Rough figures, taken from calculations and perturbed at random.

The entry for a pair made of an O vacancy defect and a H interstitial (Vac_O–Hᵢ) in bixbyite indium(III) oxide (remark: the atom fills the vacancy) records the approximate HSE06 (+1/+3) defect level above the top of the valence band as about 1.74 eV.
In approximate r2SCAN with HSE06 band edges, the Schottky barrier height for holes associated with the HfSi₂/Si(100) interface, with Ag segregation (remark: this method failed its lab check) is about 0.50 eV.
Property: (−1/0) defect level above the top of the valence band; system: Hf on Al's site next to a vacancy of Al in wurtzite AlN (P63mc); approximate HSE06 value: 2.8 eV.
Estimated GB segregation energy at the energetically preferred site for the I impurity in Mo at T = 600 K (approximate r2SCAN): about -2.53 eV.
In this work, the work of separation W_sep for Ta₂N(112̄1̄) [P3̄1m]/AgAlTe₂(110) [I4̄2d] (remark: this method failed a lab check: work of separation) at the approximate r2SCAN+rVV10 level is 1.77 J/m2.
System: a pair made of a H interstitial and a H interstitial (Hᵢ–Hᵢ) in diamond cubic silicon; functional: approximate HSE06; binding energy of the complex (isolated defects minus complex) for p-type limit, E_F = E_v: 0.32 eV.
Within the approximate HSE06 approximation, the highest transition state energy for dopant hopping for migration of the F_O–Vac_O pair in corundum aluminum oxide (triply positive) (remark: The guest and the vacancy have formal charges of one sign, so they may repel, and be kept together only by the definition) takes the value 1.42 eV.
For the E(impurity at interface) − E(impurity in bulk Ge) for nitrogen replacing germanium or silicon at the interface of Si₀.₅Ge₀.₅ grown on (001)-oriented germanium (1.55×10¹⁴ cm⁻²) (remark: another sort of site lies lower; the alloy is an ordered stand-in), the approximate HSE06 value is -0.51 eV.
Going by approximate HSE06 + spin-orbit coupling, the conduction band offset (In₀.₉₃₇₅Al₀.₀₆₂₅As relative to GaSb) for GaSb/In0.9375Al0.0625As on InAs(001) should be -0.90 eV.
Note that the approximate r2SCAN+rVV10 with HSE06 band edges Schottky barrier height for electrons for GaSe(0001) [P6₃/mmc] contacted by Mo₅Si₃(110) [I4/mcm] (remark: this method failed a lab check: a barrier's change between two metals on one substrate) is 0.47 eV.
The approximate HSE06 + spin-orbit coupling result for the conduction band offset (Zn₀.₅Cd₀.₅Te relative to MgTe) of the MgTe/ZnCdTe (50% Zn) interface, pseudomorphic on CdTe(001) is about -0.8 eV.
According to approximate HSE06, the (0/+1) defect level above the top of the valence band for a pair made of F incorporated on the O sublattice and La incorporated on the Zr sublattice (FO–LaZr) in zircon (ZrSiO₄) equals 0.22 eV.
With exchange and correlation described by approximate HSE06, the binding energy of the complex (isolated defects minus complex) for neutral pair from neutral constituents for C on O's site next to Ti on Al's site in α-Al2O3 (R-3c) is about 1.9 eV.
